Calculated results with some random noise added

Calculations on substitutional Hf on the Al sublattice paired with substitutional Hf on the Al sublattice in wurtzite AlN with approximate HSE06 yield a pair binding energy at total charge -2 of 1.59 eV.